Machine-learning estimates for real and hypothetical materials (not first-principles results)

Task: estimate the ML-r2SCAN result for Sr$_{4}$Ru$_{2}$TeO$_{12}$ [C2/m, no. 12].
Answer: estimated E$_{g}$ 0.53 eV

Q: What does ML-r²SCANh give for ZnZr$_{2}$WO$_{8}$ [I-42m, no. 121]?
A: The estimated E$_{g}$ is 4.11 eV.

Task: estimate the ML-r²SCAN+rVV10 result for a TiSe$_{2}$(0001) (P-3m1)/SrBi$_{2}$O$_{4}$(100) (C2/m) stack (remark: this method failed a lab check).
Answer: work of separation 0.28 J/m^2

Task: estimate the ML-r²SCAN+rVV10 result for a PtTe$_{2}$(0001) (P-3m1)/CaSc$_{2}$O$_{4}$(001) (Pnma) stack, coincidence cell 2 (remark: this method failed a lab check).
Answer: work of separation 0.43 J/m^2

Task: estimate the ML-r²SCAN, quasi-harmonic to first order result for monoclinic Ta4W4AuN7 [C2/m, monoclinic].
Answer: direction-averaged linear expansion coefficient α$_{L}$(300 K) computed with the r2SCAN functional 5.1 10⁻⁶/K

Task: estimate the ML-r²SCAN+rVV10 result for La$_{3}$TlAs$_{4}$O$_{12}$ [P2$_{1}$/c, no. 14].
Answer: electron effective mass 2.06 m_e

Task: estimate the ML-r²SCAN+rVV10 result for a-Zr$_{16.4}$In$_{9.8}$Sn$_{8.7}$O$_{65}$ (remark: a learned potential made the glass).
Answer: mass per unit volume 6.08 g/cc

Q: What does ML-r2SCAN give for CdGa$_{2}$Se$_{2}$S$_{2}$ [P-1, no. 2] (at 300 K)?
A: The isotopically pure κ$_{ph}$ is 4.6 W m-1 K-1.

Q: What does an ML model of a learned potential give for a-Al$_{27.9}$Y$_{5.7}$Ta$_{4.6}$O$_{61.8}$?
A: The density (d) is 4.20 g/cc.

Q: What does ML-HSE06 give for Tl2CdTeSe3 [I-4]?
A: The estimated E$_{g}$ is 0.74 eV.

Q: What does ML-r2SCAN give for v$_\text{S}^{0}$ in K$_{2}$Sb$_{4}$S$_{7}$ [C2/c, no. 15] (S-rich)?
A: The ΔE$_{f}$ is 1.32 eV.

Q: What does ML-r²SCAN+rVV10 give for amorphous B58W42 oxynitride with 67% N (remark: a learned potential made the glass)?
A: The ΔE$_{f}$ is -1.25 eV/atom.